These calculated values have been blurred a little, so none is exact

With approximate HSE06, we obtain for a single In atom replacing Sn immediately neighbouring an empty Sn lattice site in α-SnO in P4/nmm a -1/-3 level, VBM-referenced of 0.41 eV. Calculations on a nearest-neighbor pair of substitutional N on the O sublattice and La substituting for Zr in HfZrO4 in Pc (an ordered alloy) with approximate HSE06 yield a +2/+1 level, VBM-referenced of 1.88 eV. Calculations on N in interstitial configuration, q = -1 in BAs in F-43m (zinc-blende) with approximate HSE06 yield a long-range migration barrier (in all three dimensions) of 1.64 eV. Calculations on S on Si's site next to Te on Si's site in diamond cubic Si in Fd-3m with approximate HSE06 yield a binding energy evaluated at the valence band's top of 0.43 eV. With approximate HSE06, we obtain for Ca occupying one Hf site and substitutional W on the Hf site side by side in monoclinic HfO2 (remark: the host may rearrange around Ca_Hf–W_Hf(+2)) a position of the +2/0 level above the VBM of 1.5 eV. With approximate HSE06, we obtain for Cl on the O sublattice next to Li substituting for Ga in β-Ga2O3 a transition level above valence band (+1/0) of 0.64 eV. Calculations on the nearest-neighbour pair of one Si atom in place of a host Zr atom and Nb substituting for Zr in monoclinic ZrO2 with approximate HSE06 yield a binding energy (positive if they attract) (Nb_Zr(+1) + Si_Zr(+1) → Nb_Zr–Si_Zr(+2)) of 0.21 eV. With approximate HSE06, we obtain for the 1NN complex of a single Si atom replacing Al with substitutional Ti on the Al site in w-AlN a pair binding energy at total charge -1 of 0.64 eV. Calculations on Nb_Ru with a neighbouring V_Ru in Ru in P63/mmc (hcp) with approximate r2SCAN yield an energy barrier for diffusion (excluding formation) (in all three dimensions) of 3.07 eV. With approximate HSE06, we obtain for As on Si's site next to C on Si's site in 4H-SiC a binding energy for all-neutral constituents of 0.51 eV. Calculations on a single As atom replacing N with a single Be interstitial as its nearest neighbour in wurtzite GaN with approximate HSE06 (remark: the host may rearrange around As_N–Be_i(0)) yield an energy of the +2/0 transition above the valence band top of 3.3 eV. Calculations on substitutional N on the O sublattice beside Ga substituting for Sn in rutile SnO2 with approximate HSE06 (remark: Ga_Sn–N_O(+4) may not be converged; Ga_Sn–N_O(+3) has rearranged away from the named sites) yield a transition level below conduction band (+4/+3) of 1.48 eV. With approximate HSE06, we obtain for interstitial Ti, q = +4 in YOF in R-3m (rhombohedral) (remark: r2SCAN's barrier changed by +0.55 eV from the smaller supercell to the larger, so it may not be converged in the cell's size; In r2SCAN a form with the displaced host atom further from the guest, or the host further rearranged, lies up to 0.8 eV below the lowest compact form; In r2SCAN the search met a form with two or more host atoms on other elements' sites, 3.5 eV under the path's top; The r2SCAN search in 96 sites also met a path whose top is at only about 2.0 eV) a migration energy (within the (0 0 1) plane) of 2.41 eV. Calculations on P_i in charge state +5 in crystalline InGaZnO4, with Ga and Zn ordered in rows with approximate r2SCAN (remark: In r2SCAN a form with the displaced host atom further from the guest, or the host further rearranged, lies up to 0.3 eV below the lowest compact form) yield a kinetic barrier to long-range diffusion (along [0 1 0]) of 3.06 eV. Calculations on Zn on Al's site next to interstitial Cu in α-Al2O3 in R-3c with approximate HSE06 (remark: Zn_Al–Cu_i(+2) can rearrange into a lower defect; Zn_Al–Cu_i can rearrange into a lower defect) yield a fixed-charge binding energy for Zn_Al(0) + Cu_i(+2) → Zn_Al–Cu_i(+2) of 1.59 eV. Calculations on F in place of one O atom paired with a F atom occupying an O site in α-BeO with approximate HSE06 yield a binding energy of the pair in charge state 0 of 1.76 eV.